Estimates, from a fitted model

# ML-estimated bandgap [electronvolts]; ML-estimated Debye temperature [K]; ML-estimated melting temperature [K]; ML-estimated volume per atom [Å³ per atom]
YAl0.06Ga0.94O3: 5.07 540 2057 12.14
lutetium cerium selenide LuCeSe3: 1.13 220 1821 25.9
sodium indium tin selenide Na2In2SnSe6: 2.20 160 886 29.4
cobalt silver sulfide CoAgS2: 0.99 270 1255 17.19
sodium indium tin sulfide Na2In2SnS6: 2.65 200 966 25.5
Pb0.79Sr0.21S: 1.20 210 1370 26.4
Li4CuSeO6: 2.85 460 1087 10.48
potassium strontium niobium oxide K2SrNb2O7: 3.40 450 1665 14.48
Ba1.96Ca0.04NiWO6: 3.21 410 2226 13.08
K12Cu6Ge6O24: 2.62 320 1280 15.90
BaMg3SnTe2Se4: 1.71 200 1212 29.2
KInGeSe4: 2.30 160 956 30.0
NaFe0.2Dy0.8GeO4: 3.31 400 1508 13.45
CuInS0.43Se1.57: 1.08 230 1202 23.5
Gd(GaS2)3: 2.80 290 1354 21.5
tin germanide SnGe10: 0.49 330 878 23.5
Bi2SO6: 3.32 290 1181 13.52
cerium scandium sulfide CeScS3: 1.31 330 1901 21.7
Li5Gd(MoO4)4: 3.59 380 1192 13.45
Sr2CdSO6: 4.84 360 1621 13.50
zinc magnesium sulfide Zn0.12Mg0.88S: 4.65 490 1710 17.75
Rb2Gd2As2Se9 (space group Pnma): 1.59 170 987 29.2
BeP2: 1.70 680 1586 16.01
europium erbium sodium sulfide EuErNaS3: 2.22 270 1676 23.7